Estimates only: a machine-learned model predicted what each named method would give, and no value below is a calculation or measurement. Some random noise has been added.

Within the ML-estimated DFT-HSE06 approximation, the trapping energy (energy released when the neutral cluster binds one more neutral interstitial) for diamond cubic Si (Fd-3m) containing the chlorine interstitial attached to a cluster of two In substituted next to a vacancy takes the value 3.4 eV.
System: the O-Ti pair (O_i–Ti_i) in diamond-cubic germanium; functional: ML-estimated DFT-HSE06; binding energy of the complex (energy released on pairing) for neutral defects: about 1.4 eV.
When an interstitial sulfur atom at the silicon(001) face beneath a layer of magnesium (remark: an idealized interface) is treated with ML-estimated DFT-r2SCAN, the segregation energy (minimum dopant energy over interface sites minus its energy within the semiconductor) is -3.56 eV.
Modelling a layer of CuAu(101) on a substrate of Hf-terminated hafnium diboride (0001) with a sheet density of 2.6e14 sulfur atoms per cm² sandwiched between them (remark: not checked against measurements) with ML-estimated DFT-r2SCAN, one finds that the work of adhesion (energy per area to part the interface into relaxed surfaces, leaving the impurity where the energy is lower) is about 1.9 J/m2.
Property: interfacial segregation energy; system: an interface between tungsten (bcc) and SiGe(001) containing a substitutional zinc atom (remark: an idealized interface); ML-estimated DFT-r2SCAN value: about -0.8 eV.
When a substitutional zinc atom at the junction of osmium and silicon(110) (remark: an idealized interface) is treated with ML-estimated DFT-r2SCAN, the segregation energy (dopant energy at the best interface site minus that inside the semiconductor) is about -1.9 eV.
For O on Si's site next to interstitial Cu in zinc-blende SiGe (F-43m, an ordered alloy), we find the ML-estimated DFT-HSE06 binding energy (positive if they attract) (between neutral defects) to be about 1.9 eV.
The entry for Y on Sc's site next to interstitial Ti in cubic Sc2O3 (Ia-3) records the ML-estimated DFT-HSE06 pairing energy (neutral pair from neutral constituents, positive means attraction) as 0.7 eV.
Density functional theory with ML-estimated DFT-HSE06 puts the Eb (energy cost of separating the pair) for neutral pair from neutral constituents for Ni on Si's site next to Sb on Si's site in diamond cubic Si (Fd-3m) at 1.34 eV.
For a system consisting of the tungsten(110)/lanthanum aluminate (11-20) interface after the addition of 12.4 atoms of nitrogen per square nanometre (remark: not checked against measurements), the ML-estimated DFT-r2SCAN relaxed adhesion energy (work per area to split the interface, minimized over which surface keeps the impurity) is 0.8 J/m2.
If ML-estimated DFT-r2SCAN is used for the titanium interstitial at the silicon(001) face beneath a layer of B0.9Hf0.1O1.55 (remark: an idealized interface; a learned potential made the glass), the resulting interface segregation energy is -0.2 eV.
The predicted binding energy (positive if they attract) (between neutral defects) for a C–Li defect pair (C_N–Li_i) in aluminum nitride, using ML-estimated DFT-HSE06, is 4.2 eV.
